According to ML-r²SCAN, F-doped Mo at 500 K has a grain boundary segregation free energy of -2.70 eV. At the ML-r²SCAN level, Ta-doped Ni at 550 K shows a grain boundary segregation free energy of -0.51 eV. At the ML-r²SCAN level, Sr-doped Cu at 400 K shows a grain boundary segregation free energy of -2.00 eV. At the ML-r²SCAN level, Zn-doped Co at 850 K shows a grain boundary segregation free energy of -0.16 eV. According to ML-r²SCAN, Te-doped Al at 650 K has a grain boundary segregation free energy of -1.08 eV. At the ML-r²SCAN level, S-doped Al at 400 K shows a grain boundary segregation free energy of -1.10 eV. At the ML-r²SCAN level, Tc in Cu at 700 K shows a grain boundary segregation free energy of -0.30 eV. According to ML-r²SCAN, Li in Co at 550 K has a grain boundary segregation free energy of -0.24 eV.